These calculated values have been blurred a little, so none is exact

[approximate HSE06] monoclinic HfO2 in P21/c, Lu at a site normally held by Hf next to a single Sn atom replacing Hf: Fermi-level-dependent binding energy at the conduction band's bottom = -0.51 eV